ML estimates for materials that may not exist (not simulated directly):

## Mg4Pd5Pt4 (space group I4/m)
ML-r²SCAN results
daylight transmittance of a 10 nm film: 23 %

## BaTi4Y8 (space group I4/m)
ML-r²SCAN results
daylight transmittance of a 10 nm film: 27 %

## Co3FeOs4 (space group I4/mmm)
ML-r²SCAN results
daylight transmittance of a 10 nm film: 10 %

## As8Bi7InPt8 (space group P2/m)
ML-r²SCAN results
daylight transmittance of a 10 nm film: 18 %

## LaPt7 (space group Fm-3m)
ML-r²SCAN results
daylight transmittance of a 10 nm film: 28 %

## C2GeV4Zn (space group P-6m2)
ML-r²SCAN results
daylight transmittance of a 10 nm film: 24 %

## CoO6RhSr2 (space group R-3)
ML-r²SCAN+U results
daylight transmittance of a 10 nm film: 61 %

## Mn2Fe4Tc9Ni9 (space group P-3m1)
ML-r²SCAN results
daylight transmittance of a 10 nm film: 12 %

## Sc3Au2 (space group P4/mbm)
ML-r²SCAN results
daylight transmittance of a 10 nm film: 40 %

## NiPrSn4 (space group Cmcm)
ML-r²SCAN results
daylight transmittance of a 10 nm film: 18 %

## Ir2W2Zr (space group P4/mbm)
ML-r²SCAN results
daylight transmittance of a 10 nm film: 16 %

## V4Ru5In (space group P4/mmm)
ML-r²SCAN results
daylight transmittance of a 10 nm film: 10 %

## Eu2ZnC2 (space group Cmc21)
ML-r²SCAN results
daylight transmittance of a 10 nm film: 50 %

## Be5Ge2Sc (space group Immm)
ML-r²SCAN results
daylight transmittance of a 10 nm film: 25 %

## Au24Pd32PtRh7 (space group R-3m)
ML-r²SCAN results
daylight transmittance of a 10 nm film: 25 %

## Al3Ni4Pd3Si5 (space group P21/m)
ML-r²SCAN results
daylight transmittance of a 10 nm film: 23 %